Approximate values: calculated results with some random noise added.

The value we adopt for the approximate DFT (r2SCAN) activation energy for diffusion of V_Ta-mediated Ge_Ta diffusion in bcc Ta is 3.69 eV.
The approximate DFT (r2SCAN) functional places the activation energy for diffusion for V_Pt-mediated Ag_Pt diffusion in fcc Pt at about 1.76 eV.
What does approximate DFT (r2SCAN) give for the activation energy for diffusion of V_Mo-mediated Ga_Mo diffusion in bcc Mo? 4.2 eV.
Checked the approximate DFT (r2SCAN) activation energy for diffusion for V_Ag-mediated Ti_Ag diffusion in fcc Ag and got 1.47 eV.
The activation energy for diffusion obtained with approximate DFT (r2SCAN) for V_Ru-mediated Ge_Ru diffusion in hcp Ru is 4.45 eV.
Within approximate DFT (r2SCAN), the activation energy for diffusion for vacancy-mediated vanadium diffusion on the cobalt sublattice in hcp Co comes to 2.7 eV.
In the case of V_Ti-mediated Ge_Ti diffusion in hcp Ti, the activation energy for diffusion from approximate DFT (r2SCAN) is 3.3 eV.
Within approximate DFT (r2SCAN), the activation energy for diffusion for V_W-mediated Zn_W diffusion in bcc W comes to 5.63 eV.
